Estimated by a model fitted to DFT

surrogate HSE06 gives the first-neighbour pair formed by a single S atom replacing C and a single In atom replacing C in diamond a binding energy for E_F pinned at mid-gap of 2.63 eV. estimated HSE06 gives the 1NN complex of Mn at an interstitial site with the Si_In substitutional defect in crystalline InGaZnO4, with Ga and Zn ordered in rows a binding energy associated with Si_In(+1) + Mn_i(+1) → Si_In–Mn_i(+2) of 0.27 eV. estimated HSE06 predicts that Ga at a site normally held by N and a single C atom replacing N on neighbouring sites in Si2N2O [Cmc21] has a binding energy with the Fermi level at the conduction band's bottom of -0.96 eV. estimated HSE06 predicts that a complex of Ca on the Zn sublattice and substitutional C on the Zn site at nearest-neighbour separation in zinc-blende ZnS has a fixed-charge binding energy for C_Zn(+2) + Ca_Zn(0) → C_Zn–Ca_Zn(+2) of 0.45 eV. ML-HSE06 predicts that Ge on B's site next to Li on B's site in h-BN [P63/mmc] has a binding energy (positive if they attract) (Ge_B(+1) + Li_B(0) → Ge_B–Li_B(+1)) of 1.23 eV. estimated HSE06 predicts that the Hf vacancy with the Cu interstitial as its nearest neighbour in ferroelectric orthorhombic HfO2 has a fixed-charge binding energy for v_Hf(-2) + Cu_i(+1) → v_Hf–Cu_i(-1) of 3.93 eV. surrogate HSE06 predicts that P on the Si site next to interstitial Cu in α-quartz SiO2 has a binding energy for P_Si(+1) + Cu_i(+1) → P_Si–Cu_i(+2) of -1.29 eV. ML-predicted HSE06 predicts that C on Si's site next to Sn on Si's site in β-Si3N4 has a binding energy (attraction positive) for C_Si(+1) + Sn_Si(0) → C_Si–Sn_Si(+1) of 0.6 eV.